Machine-learning estimates, not calculations

| compound | space group | system | method | remark | result |
|---|---|---|---|---|---|
| bixbyite In2O3 | - | nearest-neighbor pair of a Sn_In substitution and a S atom occupying an O site | ML-predicted HSE06 | shallow levels aren't counted | +7/+5 level, VBM-referenced 0.49 eV |
| wurtzite AlN | - | Sn on Al's site next to interstitial Mn | ML-HSE06 | shallow levels aren't counted | -1/-2 charge-state transition energy above the VBM 5.6 eV |
| YF3 | - | interstitial Se atom with charge +6, orthorhombic | ML-predicted r2SCAN | - | activation energy for migration 2.51 eV |
| diamond (carbon) | - | tin substitutional adjacent to vanadium in an interstitial position | ML-predicted HSE06 | - | binding energy E_b (E_F at midgap, isolated defects minus complex) 1.06 eV |
| quartz (SiO2) | P3221 | one Fe atom in place of a host Si atom immediately neighbouring the Cu_Si substitutional defect | ML-predicted HSE06 | - | pair binding energy for a Fermi level at mid-gap -0.3 eV |
| Si2N2O | Cmc21 | Cl_N-Y_Si pair | estimated HSE06 | - | reaction energy gain for Cl_N(-2) + Y_Si(-1) → Cl_N–Y_Si(-3) -0.33 eV |
| bulk hexagonal BN | - | Al in place of one B atom paired with F at a N site | ML-estimated HSE06 | - | binding energy for all-neutral constituents 2.58 eV |
| rhombohedral perovskite LaAlO3 | - | substitutional Sc on the La site as a nearest neighbour of the K-on-Al substitution | estimated HSE06 | shallow levels aren't counted | E(+1/0) − E_VBM 0.6 eV |